Crystal; Functional; Valence offset (film less substrate) [eV]
Fm-3m CaF2(110) on Pnma Sb2Se3(100); ML-r²SCAN+rVV10 with HSE06 band edges; -3.84
F-43m AlSb(110) on P63/mmc InGaO3(0001); ML-r²SCAN+rVV10 with HSE06 band edges; 3.31
Fd-3m La2Hf2O7(110) on R-3m GeSb2Te4(0001); ML-r²SCAN+rVV10 with HSE06 band edges; -2.00
orthorhombic Ca2Ge(011) with a trigonal SnS2(0001) overlayer; ML-r²SCAN+rVV10 with HSE06 band edges; -1.88
rhombohedral CaCN2(01-12) with a rock-salt KH(110) overlayer; ML-r²SCAN+rVV10 with HSE06 band edges; 0.08
orthorhombic SrCaSi(100) with a cubic LiBr(100) overlayer; ML-r²SCAN+rVV10 with HSE06 band edges; -4.17
hexagonal CdS(0001)A with a rhombohedral KLaO2(0001) overlayer; ML-r²SCAN+rVV10 with HSE06 band edges; 0.23
tetragonal AgAlSe2(101) with a hexagonal LiO(11-20) overlayer; ML-r²SCAN+rVV10 with HSE06 band edges; -1.59
orthorhombic Si2CN4(100) with a cubic Ag2O(100) overlayer, lattice match 2; ML-r²SCAN+rVV10 with HSE06 band edges; 0.84
cubic Ge(110) with a skutterudite IrAs3(110) overlayer; ML-r²SCAN+rVV10 with HSE06 band edges; 0.36
trigonal Si3N4(10-10) with a rock-salt NiO(100) overlayer; ML-r²SCAN+rVV10 with HSE06 band edges; -0.44
I23 Bi12SiO20(100) on P21 HfPtO4(001) [ferroelectric hafnia (100)]; ML-r²SCAN+rVV10 with HSE06 band edges; -0.18
rock-salt LiF(100) with a rocksaline MgMoN2(10-10) overlayer; ML-r²SCAN+rVV10 with HSE06 band edges; 6.81
cubic CdSe(110) with a rhombohedral Ga7Te10(01-12) overlayer; ML-r²SCAN+rVV10 with HSE06 band edges; 0.79
trigonal SiO2(01-11) with a tetragonal CdZnTe2(100) [zincblende (110)] overlayer; ML-r²SCAN+rVV10 with HSE06 band edges; 3.62
monoclinic ZnAs2(010) with a cubic NaF(100) overlayer; ML-r²SCAN+rVV10 with HSE06 band edges; -4.48